Estimates, from a fitted model

compound | ML-estimated bulk modulus [gigapascals]
Fe2N7 55
As4Ir2O 152
LaVSnC 108
Mn6AuP7S24 30.6
Eu2Mg3Fe6Si7 97
GdErO3 149
LaZnSb3Ni2 85
Ce4Al6Pd15 128
LuO 168
Zr3B2 148
Ag3Ca2S6Ta (space group No. 12) 59
Mg3Tl2O6 134
Y3OsO7 150
EuMg0.4Tl1.6 35.3
C0.96B0.04 267
LaRu4B12 238
TcMnCd 129
Ca0.081Si3Mg0.0656Fe2.925Al1.9Co0.0035O12 178
LiH3(RhO3)2 88
Mg0.962La0.001Al0.097Si0.94O2.989 153
Ca0.75Mg0.25F2 81
La7S6Cl9 59
Y2InC2 93
PrEuO3 134